ML estimates for known or invented materials (not first-principles results):

With ML-r²SCAN, we obtain for Mn8PtZn2 intermetallic [C2/m] a Drude plasma energy (maximum over directions) of 3.0 eV.